Machine-learning estimates, not calculations

| crystal | system | method | remark | (+3/+5) defect level above the top of the valence band [eV] |
|---|---|---|---|---|
| m-hafnium(IV) oxide | (Li(Hf) + S(O)) complex | ML-predicted DFT-HSE06 | shallow levels aren't counted | 1.23 |